crystalline Ni₃ZrN₄ on amorphous HfSiO₄
functional: ML-r2SCAN
remark: a learned potential made the glass
unrelaxed interfacial separation energy per unit area: 1.24 J/m²